# Approximate values from a learned model for materials that may not exist (not calculations)

β-AlxIn1−xGaO3 (x = 0.5)–β-(AlxGa1−x)2O3 (x = 0.125) heterointerface, coherently strained to (−201)-oriented β-AlGaO3 by an ML model of a dielectric-dependent hybrid+SOC (remark: this method failed a lab check) => band offset CBM(second layer) − CBM(first layer) 0.20 eV
Ca2Mg2Ga15 (R-3m) by ML-DFT-r2SCAN => plasma frequency ωp 5.39 eV